Estimates, from a fitted model

# ML-estimated Young's modulus [gigapascals]
Hf7Pd9 110
Mo0.82Nb0.18C 516
Sm2Zr1.9Ti0.1O7 230
Zr0.45Nb0.55C 470
Ti3InC 220
Lu3Fe8Si4Mo 210
Ta2Zn(SrO3)3 170
TiNbNi 170
Hf0.4Nb0.6Cu2 170
Ga2.53Ge0.47Fe (P4_2/mnm, No. 136) 170
Hf2.64Ni2Sn0.36 180
Sc0.9Yb1.1Si2O7 200
Rb0.47Cs1.53PdC2 32
Hf3ZnN 230
CsFe3.95Ru0.05Sb12 120
Zr6FeGe2 170
LaGe3 100
Ti2N2O 240
YbCo 73
Yb2Sm2Sb2Si6Se21 (C2/m, No. 12) 41
Mn4In11 (P-1) 79
Yb2C2O7 140
AlCu0.31Pt0.69 (Pm-3m, No. 221) 200
Eu4SiGe4O16 150